# A fitted model's guesses for real and hypothetical materials

We ran ML-r2SCAN meta-GGA on CdF24Sn7Sr4 in Pm and found that its average electron effective mass is 1.24 m₀. We ran ML-r2SCAN+U on O14V2W3 in R-3m and found that its G is 41.3 GPa. We ran ML-r2SCAN meta-GGA on Co6FeNi5(001) in Immm and found that its surface energy is 2.44 J m-2. When AlAu2Hf4Pt6V3 in Cm is calculated with ML-HSE06 hybrid DFT, the predicted bandgap energy is 0.00 eV.